# ML estimates for real and hypothetical materials (not first-principles results)

With ML-DFT (r2SCAN), we obtain for Ca3BCNCl2 in No. 146 a bulk modulus of 56 GPa.
Calculations on Sr2Mg2Mo3W3N10 in No. 156 with ML-DFT (r2SCAN) yield a bulk modulus of 241 GPa.